Surrogate-model predictions for known or invented materials (not first-principles results).

ML-DFT-r2SCAN run on Sc2Hf2Ir3 [R-3m] finished: ΔE_f = -1.01 eV/atom
ML-DFT-r2SCAN run on Cr2MoNi6 [Fmmm] finished: ΔE_f = 0.03 eV/atom
ML-DFT-r2SCAN run on VScC [P3m1] finished: ΔE_f = -0.52 eV/atom
ML-r²SCAN+rVV10 run on Cu3NiAsSe5 [P212121] finished: ΔE_f = -0.19 eV/atom